Throughout this document, values are a machine-learned model's estimates of what the named functional would produce, not calculations or measurements. Some random noise has been added.

The ML-predicted r2SCAN number for the work of separation (relaxed separated slabs minus the joined interface, per unit area, with the impurity on its preferred side) of a layer of Pd(001) on a substrate of C-ended WC(0001) (tungsten carbide structure) with F impurities at 6.8e14 cm⁻² sandwiched between them (remark: not checked against measurements) is 1.5 J/m².
ML-predicted HSE06 | Mn at an interstitial site as a nearest neighbour of Mo at an interstitial site in zinc-blende CdTe | binding energy (cost of moving the two defects far apart, all species neutral) | 3.3 eV
Note that the ML-predicted HSE06 binding energy (cost of moving the two defects far apart, all species neutral) for an extra Ti atom between lattice sites captured by the V_Ti defect in rutile TiO2 is 8.37 eV.
The ML-predicted HSE06 data give the pair stabilization energy (energy saved by combining two neutral defects into a neutral complex) for substitutional C on the Hf site next to Pd occupying one Hf site in polar orthorhombic HfO2 as 1.01 eV.
